Output of a DFT surrogate for materials that may not exist

ML-r²SCAN with HSE06 band edges predicts that the Ti3Ir/AlGaAs2(110) interface (remark: this method failed a lab check) has a Schottky barrier height for electrons of 0.7 eV.